# Machine-learning estimates for real and hypothetical materials (not simulated directly)

| compound | functional | interface energy [J/m²] |
|---|---|---|
| PdH/ZnO (000-1) Schottky contact | ML-DFT-r2SCAN | 0.47 |
| Nb3Sn/Ge (001) Schottky contact | ML-DFT-r2SCAN | 0.59 |
| Pd2Ge/Ge (110) Schottky contact | ML-DFT-r2SCAN | 0.84 |
| TaB/ZnS (001) Schottky contact | ML-DFT-r2SCAN | 1.70 |
| CaAl2 on CdSe(0001) | ML-DFT-r2SCAN | -1.25 |
| PtIn2 on CdS(0001) | ML-DFT-r2SCAN | 0.65 |
| ZrOs2/GaP (001) Schottky contact | ML-DFT-r2SCAN | 0.37 |
| HfSn/AlAs (001) Schottky contact | ML-DFT-r2SCAN | 0.55 |
| Pt5Ga3/diamond (001) Schottky contact | ML-DFT-r2SCAN | 4.01 |
| V5Si3/InGaP2 (001) Schottky contact | ML-DFT-r2SCAN | 0.89 |
| PdIn on In2AsP(110) | ML-DFT-r2SCAN | 0.74 |
| TiCu2Al/β-Ga2O3 (-201) Schottky contact | ML-DFT-r2SCAN | -1.77 |
| YTe/CdZnTe2 (001) Schottky contact | ML-DFT-r2SCAN | -0.48 |
| TiIr/Si (001) Schottky contact, with Cl segregation | ML-DFT-r2SCAN | 0.47 |
| Pt on F-terminated diamond(110) | ML-DFT-r2SCAN | -2.94 |
| FeAl on β-Ga2O3(-201) | ML-DFT-r2SCAN | -2.36 |
| Pd5B2/α-Ga2O3 (0001) Schottky contact | ML-DFT-r2SCAN | 1.25 |
| V3Rh/In2AsP (110) Schottky contact | ML-DFT-r2SCAN | 0.74 |
| Zr3Au/ZnO (000-1) Schottky contact | ML-DFT-r2SCAN | -4.85 |
| WB2/GaN (0001) Schottky contact | ML-DFT-r2SCAN | 1.23 |
| TaAl3 on BP(001) | ML-DFT-r2SCAN | 1.60 |
| YSe/Si (001) Schottky contact, with Te segregation | ML-DFT-r2SCAN | 0.30 |
| ScAu/β-Ga2O3 (001) Schottky contact | ML-DFT-r2SCAN | -3.58 |
| ZrCr2/GaAs (110) Schottky contact | ML-DFT-r2SCAN | -0.03 |
| Dy on 6H-SiC(0001) | ML-DFT-r2SCAN | 0.70 |
| TaIr3 on In2AsP(110) | ML-DFT-r2SCAN | 1.23 |
| NbNi3/Ge (110) Schottky contact | ML-DFT-r2SCAN | 0.69 |
| MoN/Ga2AsSb (001) Schottky contact | ML-DFT-r2SCAN | -2.35 |
| Mo3S4 on GaN(10-10) | ML-DFT-r2SCAN | 1.61 |
| ScSi on AlGaSb2(110) | ML-DFT-r2SCAN | 0.48 |
| Ti2In5/3C-SiC (001) Schottky contact | ML-DFT-r2SCAN | 1.92 |
| ReB2/AlGaN2 (10-10) Schottky contact | ML-DFT-r2SCAN | 3.19 |